1. Ca2NiPtO6 in C2/m, (31-1) surface: ML-r²SCAN work function 5.81 eV
2. β-Al0.75In0.25GaO3/β-Al1.5In0.5O3 on β-Al0.25In0.25Ga1.5O3(−201): an ML model of a dielectric-dependent hybrid + SOC (remark: this method failed a lab check) electron barrier from the first layer into the second 0.51 eV
3. BaO₂(001) with a CeO₂(110) overlayer: ML-r2SCAN+rVV10 (remark: this method failed a lab check) work of separation 0.84 J/m²
4. Ba3Sc2P4 in Pnnm, (021) surface, from the bulk band edges: ML-r2SCAN+rVV10 ionization potential 3.13 eV
5. ZrNBr in #129, vacancy on the bromine sublattice: ML-r2SCAN+rVV10 with HSE06 band edges (remark: further charges may be stable) transition level above valence band (+1/0) 2.53 eV
6. AuNO3 in Cmcm: ML-r2SCAN+D4 shear modulus 7.1 GPa
7. GaF3 in R-3c: ML-r²SCAN mean lattice thermal conductivity with one isotope of each element at 300 K by the Boltzmann equation in r2SCAN 12.4 W/(m K)
8. In₂AsP(001)–Sc interface: ML-r²SCAN interface energy -3.08 J/m²
9. P4/nmm BiOCl(001) on P21/c SrNb2O6(101): ML-r2SCAN+rVV10 with HSE06 band edges valence offset (film less substrate) -0.56 eV
10. Au₈SnS₆ in #33, indium-on-tin substitution: ML-r2SCAN+rVV10 with HSE06 band edges (remark: further charges may be stable) transition level above valence band (0/-1) 0.16 eV
11. SiC in #216, silicon antisite on the carbon site, growth conditions most conducive to defect formation: ML-r2SCAN with HSE06 band edges (remark: further charges may be stable) formation energy with Fermi level in mid gap 3.81 eV
12. Fe9Al3Si in P-43m: ML-r²SCAN predicted band gap 0.00 eV
13. Y₃Ga₃Si in #44: ML-r²SCAN predicted band gap 0.00 eV
14. 1L PtS₂/Pd(110): ML-r2SCAN+rVV10 unrelaxed work of separation 1.86 J/m²
15. β-Al1.5In0.5O3/β-Al1.25Ga0.75O3 on β-Al0.25Ga1.75O3(010): an ML model of a dielectric-dependent hybrid + SOC (remark: this method failed a lab check) electron barrier from the first layer into the second 0.53 eV
16. MgS(100) with a Ta₂O₅(100) overlayer: ML-r2SCAN+rVV10 (remark: this method failed a lab check) work of separation 0.88 J/m²
17. 1L PdSe₂/Nb₂CS₂: ML-r2SCAN+rVV10 unrelaxed work of separation 0.31 J/m²
18. amorphous Mg₀.₈Ti₀.₂O₁.₂/GaN: ML-r2SCAN with hybrid band edges (remark: a learned potential made the glass; this method failed a lab check) electron barrier 1.28 eV
19. Ta₂Mn₃Nb₃ in #123: ML-r²SCAN shear modulus 100 GPa
20. Cr₂GeB₂ in #18: ML-r2SCAN, quasi-harmonic to first order mean linear thermal expansion at 300 K by r2SCAN 9.3 10⁻⁶/K
21. La2ScF9 in P-3m1: ML-HSE06 predicted band gap 9.06 eV
22. amorphous Fe57Co19B17Al7: ML-r²SCAN (remark: a learned potential made the glass; the modulus is about 15% above a fully relaxed glass's) Young's modulus 167 GPa
23. C₄H₄Fe₂V₂O₆ in #61: ML-r2SCAN+rVV10 energy of formation -1.13 eV per atom
24. CuMnCr₂S₆ in #146: ML-r2SCAN+U shear modulus 43.5 GPa